# A fitted model's guesses (not simulated directly)

ML-DFT-r2SCAN predicts that Cd1 O8 S2 Sr1 (P-1, triclinic) (remark: without LO-TO splitting) has a highest zone-center phonon frequency of 1204 cm⁻¹.

ML-DFT-r2SCAN predicts that Hf11 N12 (R-3c, rhombohedral) (remark: without LO-TO splitting) has a highest zone-center phonon frequency of 643 cm⁻¹.

ML-r²SCAN+rVV10 predicts that Bi1 Se3 Si1 (P-31m, trigonal) (remark: without LO-TO splitting) has a highest zone-center phonon frequency of 557 cm⁻¹.

ML-DFT-r2SCAN gives tantalum carbide (P6_3/mmc, hexagonal) (remark: without LO-TO splitting) a highest zone-center phonon frequency of 706 cm⁻¹.

ML-DFT-r2SCAN predicts that Cd1 Li1 O4 P1 (Pna2_1, orthorhombic) (remark: without LO-TO splitting) has a highest zone-center phonon frequency of 1100 cm⁻¹.

ML-DFT-HSE06 predicts that LiHgSiNbO6 (Pc) (remark: without LO-TO splitting) has a highest zone-center phonon frequency of 972 cm⁻¹.

ML-DFT-r2SCAN gives Al1 La1 O1 Sn1 (P6_3mc, hexagonal) (remark: without LO-TO splitting) a highest zone-center phonon frequency of 578 cm⁻¹.

ML-DFT-r2SCAN gives O6 Ru1 Sn1 Sr1 (P-31c, trigonal) (remark: without LO-TO splitting) a highest zone-center phonon frequency of 692 cm⁻¹.

ML-DFT-r2SCAN gives Al2 Ge1 Y5 (I4/mcm, tetragonal) (remark: without LO-TO splitting) a highest zone-center phonon frequency of 282 cm⁻¹.

ML-r²SCAN+rVV10 gives Ag1 Ca1 La1 Se2 Te1 (Cmcm, orthorhombic) (remark: without LO-TO splitting) a highest zone-center phonon frequency of 185 cm⁻¹.

ML-r²SCAN+U gives tristrontium tungstate (Pnma, orthorhombic) (remark: without LO-TO splitting) a highest zone-center phonon frequency of 824 cm⁻¹.

ML-DFT-r2SCAN gives Al2 S5 Sr2 (P-1, triclinic) (remark: without LO-TO splitting) a highest zone-center phonon frequency of 525 cm⁻¹.

ML-r²SCANh gives LaHgBTiO6 (Pc) (remark: without LO-TO splitting) a highest zone-center phonon frequency of 1115 cm⁻¹.

ML-DFT-r2SCAN gives Cl2 F6 Kr1 Sr3 (P4/nmm, tetragonal) (remark: without LO-TO splitting) a highest zone-center phonon frequency of 408 cm⁻¹.

ML-DFT-r2SCAN predicts that Pd7 S4 (P2_12_12, orthorhombic) (remark: without LO-TO splitting) has a highest zone-center phonon frequency of 387 cm⁻¹.

ML-DFT-r2SCAN predicts that O5 Sc2 Se1 Sr3 (P4/mmm, tetragonal) (remark: without LO-TO splitting) has a highest zone-center phonon frequency of 769 cm⁻¹.